a Cmcm Sr2Ta2O7 (010)/P-1 In4Sn3O12 (100) stack was studied in ML-r2SCAN+rVV10 with HSE06 band edges, where its valence band offset of Sr2Ta2O7 with respect to In4Sn3O12 equals 0.04 eV.